Machine-learning estimates, not calculations

* P63mc InN(11-20) on Pa-3 PtAs2(100): surrogate r2SCAN+rVV10 work of separation 2.56 J/m²
* film of hexagonal WB2(0001) on grossite CaAl4O7(100): surrogate r2SCAN+rVV10 (remark: this method failed a lab check: work of separation) work of separation 1.93 J/m²
* film of AlB2-type YbSi2(11-21) on trigonal ZrTe2(0001): surrogate r2SCAN+rVV10 work of separation 0.87 J/m²
* film of cubic SrTl(110) on rhombohedral KDyS2(10-14): surrogate r2SCAN+rVV10 (remark: this method failed a lab check: work of separation) work of separation 0.93 J/m²
* film of Ba(110) on Ta2O5(110) (B-type pentoxide structure): surrogate r2SCAN+rVV10 (remark: this method failed a lab check: a work of adhesion's change between two substrates) work of separation 1.74 J/m²
* C2/m CuAl(001) on Cmcm CrB(010): surrogate r2SCAN+rVV10 work of separation 4.93 J/m²
* film of fcc Au(111) on tetragonal NiSi3P4(102): surrogate r2SCAN+rVV10 (remark: this method failed a lab check: work of separation) work of separation 1.78 J/m²
* film of hexagonal LaCu2(10-10) on cubic ZnS(111)A: surrogate r2SCAN+rVV10 (remark: this method failed a lab check: work of separation) work of separation 1.75 J/m²
* film of bcc Nb(100) on monoclinic ZnV2O6(10-1): surrogate r2SCAN+rVV10 (remark: this method failed a lab check: work of separation) work of separation 3.29 J/m²
* film of Ir(001) on V2O5(001) (shcherbinaite structure): surrogate r2SCAN+rVV10 (remark: this method failed a lab check: a work of adhesion's change between two substrates) work of separation 1.16 J/m²
* film of hexagonal Ti(0001) on hexagonal Pr(0001): surrogate r2SCAN+rVV10 work of separation 2.76 J/m²
* film of hexagonal Pt2Si3(0001) on Ruddlesden-Popper Ba2ZrS4(001): surrogate r2SCAN+rVV10 (remark: this method failed a lab check: work of separation) work of separation 1.05 J/m²
* film of orthorhombic K2PtS2(011) on chalcopyrite CaGeN2(110): surrogate r2SCAN+rVV10 work of separation 0.45 J/m²
* film of In(101) on W5Si3(101) (W5Si3 structure): surrogate r2SCAN+rVV10 (remark: this method has passed no lab check, and failed one on pairs that react) work of separation 2.28 J/m²
* film of monoclinic Pt3Si(10-1) on hexagonal Nb4AlC3(0001): surrogate r2SCAN+rVV10 work of separation 4.48 J/m²
* film of orthorhombic Ag2SO4(011) on cubic KMgF3(100): surrogate r2SCAN+rVV10 work of separation 0.7 J/m²